Rough figures, taken from calculations and perturbed at random

With approximate HSE06, we obtain for a pair made of Ta at the Hf position and an interstitial H atom in HZO (HfZrO₄) in Pc, monoclinic (atomically ordered alloy) a (+2/0) transition level below the conduction band of 2.35 eV.
Calculations on N on O's site next to P on Si's site in alpha-quartz SiO2 in P3221 with approximate HSE06 yield an association energy for neutral defects (positive means attraction) of 5.05 eV.
With approximate HSE06, we obtain for a pair made of Sc at the Hf position and Sr at the Hf position in polar orthorhombic hafnia in Pca2₁, orthorhombic an association energy for (Sc_Hf-Sr_Hf)′ from Sc_Hf′ + Sr_Hf× (positive means attraction) of 0.86 eV.
Calculations on a pair made of S at the N position and Zn at the Al position in wurtzite aluminum nitride in P6₃mc, hexagonal with approximate HSE06 yield an association energy for (S_N-Zn_Al)× from S_N• + Zn_Al′ (positive means attraction) of 0.83 eV.
With approximate r2SCAN, we obtain for diffusion of interstitial Pt in hexagonal boron nitride (net charge 0) an energy barrier for migration within the (0 0 1) plane of 0.12 eV.
Calculations on a pair made of N at the O position and an interstitial H atom in α-quartz germania in P3₁21, trigonal with approximate HSE06 yield a (+2/+1) double donor level above the valence band of 0.26 eV.
With approximate HSE06, we obtain for a lanthanum–oxygen divacancy in A-type lanthana (remark: the host may rearrange around v_La–v_O(+2); a lower state of v_La–v_O(+2) may be missing; the host may rearrange around v_La–v_O(+1)) a (+2/+1) double donor level above the valence band of 0.5 eV.
With approximate HSE06, we obtain for F on O's site next to Y on Al's site in α-Al2O3 in R-3c an association energy for (F_O-Y_Al)′ from F_O′ + Y_Al× (positive means attraction) of 1.46 eV.
Calculations on a pair made of Al at the Zn position and Al at the Zn position in wurtzite zinc(II) oxide with approximate HSE06 yield an association energy for Fermi energy at the valence band edge (positive means attraction) of -0.95 eV.
With approximate HSE06, we obtain for a pair made of a Zn substitutional and an interstitial F atom in c-silicon an association energy for (Zn_Si-Fᵢ)• from Zn_Si× + Fᵢ• (positive means attraction) of 0.46 eV.
Calculations on Al on Si's site next to Be on Si's site in 4H-SiC in P63mc with approximate HSE06 yield an association energy for neutral defects (positive means attraction) of 0.52 eV.
Calculations on a pair made of Na at the Sr position and Na at the Sr position in tetragonal STO in I4/mcm, tetragonal with approximate HSE06 (remark: sensitive to the host's soft mode; the perfect host can distort, which the reference lacks; the host may rearrange around Na_Sr–Na_Sr(0)) yield an association energy for neutral defects (positive means attraction) of 0.54 eV.
Calculations on a pair made of Li at the Ga position and Mn at the Ga position in wurtzite gallium(III) nitride in P6₃mc, hexagonal with approximate HSE06 yield an association energy for (Li_Ga-Mn_Ga)′′ from Li_Ga′′ + Mn_Ga× (positive means attraction) of 0.41 eV.
With approximate HSE06, we obtain for a pair made of an interstitial O atom and an interstitial O atom in β-silicon nitride (remark: O_i–O_i can rearrange into a lower defect; the host may rearrange around O_i(-2)) an association energy for (Oᵢ-Oᵢ)′′ from Oᵢ′′ + Oᵢ× (positive means attraction) of 1.83 eV.
Calculations on diffusion of interstitial Hf in β-gallium(III) oxide (net charge +4) with approximate r2SCAN (remark: In r2SCAN a form with the displaced host atom further from the guest, or the host further rearranged, lies up to 0.4 eV below the lowest compact form) yield a ΔEm ([0 0 1] direction) of 1.05 eV.